Estimates for ideal, clean interfaces

Compound & Theory & Remark & Result \\
\hline
B1 LiF(100) on an orthorhombic InGaN$_2$(100) [wurtzite (11-20)] substrate & ML-estimated r²SCAN+rVV10 & - & work of interfacial separation 0.5 J/m² \\
P6/mmm NbB2(11-20) on R-3m RbPrSe2(10-11) & ML-estimated r²SCAN+rVV10 & this method failed a lab check: work of separation & work of interfacial separation 0.8 J/m² \\
Fe(110)/SrVO$_3$(110) stack & ML-estimated r²SCAN+rVV10 & this method has passed no lab check, and failed one on pairs that react & work of separation (WoS) 1.8 J/m² \\
Zn(0001)/TiB(210) stack & ML-estimated r²SCAN+rVV10 & this method has passed no lab check, and failed one on pairs that react & work of separation (WoS) 2.6 J/m² \\
hexagonal CuS(0001) on a cubic BP(111)B substrate & ML-estimated r²SCAN+rVV10 & this method failed a lab check: work of separation & work of interfacial separation 1.6 J/m² \\
orthorhombic VB(001) on a tetragonal VNi$_3$(112) substrate & ML-estimated r²SCAN+rVV10 & - & work of interfacial separation 5.1 J/m² \\
rhombohedral NaTmS$_2$(0001) on a hexagonal Sr$_3$GaN$_3$(0001) substrate & ML-estimated r²SCAN+rVV10 & - & work of interfacial separation 0.7 J/m² \\
cubic HoTe(100) on a rhombohedral RbIO$_3$(11$\bar{2}$0) substrate & ML-estimated r²SCAN+rVV10 & this method failed a lab check: work of separation & work of interfacial separation 1.6 J/m² \\
cubic FeCo(110) on a cubic RhSi(110) substrate & ML-estimated r²SCAN+rVV10 & - & work of interfacial separation 3.8 J/m² \\
hexagonal MnAs(10$\bar{1}$0) on a cubic TiRu(110) substrate & ML-estimated r²SCAN+rVV10 & - & work of interfacial separation 2.8 J/m² \\
tetragonal Nb$_5$Te$_4$(100) on a rhombohedral Sb(0001) substrate & ML-estimated r²SCAN+rVV10 & - & work of interfacial separation 0.2 J/m² \\
Fd-3m YNi2(100) on Pnma ZrPtGe(100) & ML-estimated r²SCAN+rVV10 & - & work of interfacial separation 3.4 J/m² \\
413 MAX phase AlTi$_4$N$_3$(0001) on a tetragonal Ba$_2$TiSi$_2$O$_8$(110) substrate & ML-estimated r²SCAN+rVV10 & this method failed a lab check: work of separation & work of interfacial separation 2.2 J/m² \\
Sr(111)/Mo$_2$C(111) stack & ML-estimated r²SCAN+rVV10 & this method has passed no lab check, and failed one on pairs that react & work of separation (WoS) 2.2 J/m² \\
Pnna GeAsSe(001) on Fd-3m ZnAl2S4(100) & ML-estimated r²SCAN+rVV10 & - & work of interfacial separation 0.2 J/m² \\
tetragonal Pt$_2$Si(101) on a rhombohedral RbHoO$_2$(0001) substrate & ML-estimated r²SCAN+rVV10 & this method failed a lab check: work of separation & work of interfacial separation 0.5 J/m² \\